{"formula": "AlGa₂Ti₃", "sg": "P3̄m1", "xc": "ML-DFT-PBEsol", "compression modulus [GPa]": 126}
{"formula": "BiIn₃Te₆", "sg": "P2₁/c", "xc": "ML-r2SCAN+rVV10", "hole mass [mₑ]": 0.76}